Estimated by a model fitted to DFT

According to ML-r²SCAN+rVV10, a B13C2(01-15) [R-3m]/TaB2(0001) [P6/mmm] junction has an ideal work of separation (W_sep) of 4.59 J/m2. At the ML-r²SCAN+rVV10 level, an Y2BiO2(001) [I4/mmm]/CoAl2O4(110) [Fd-3m] junction (remark: this method failed a lab check: work of separation) shows an ideal work of separation (W_sep) of 2.31 J/m2. At the ML-r²SCAN+rVV10 level, a Nb21S8(100) [I4/m]/SmRh(100) [Pm-3m] junction shows an ideal work of separation (W_sep) of 3.66 J/m2. At the ML-r²SCAN+rVV10 level, a GaSe(0001) [P63/mmc]/RbLaS2(0001) [R-3m] junction shows an ideal work of separation (W_sep) of 0.14 J/m2. At the ML-r²SCAN+rVV10 level, I-4 Ni3P(110) on Immm CsS(101) (remark: this method failed a lab check: work of separation) shows an ideal work of separation (W_sep) of 0.8 J/m2. According to ML-r²SCAN+rVV10, Fm-3m LiI(110) on Fm-3m GeTe(110) has an ideal work of separation (W_sep) of 0.5 J/m2. At the ML-r²SCAN+rVV10 level, P-3m1 Ag2F(10-10) on Fdd2 Ba3P4(110) (remark: this method failed a lab check: work of separation) shows an ideal work of separation (W_sep) of 1.7 J/m2. According to ML-r²SCAN+rVV10, Ce(001) bonded to LiTaO3(10−10) (remark: this method failed a lab check: a work of adhesion's change between two substrates) has a separation work of 1.79 J/m2.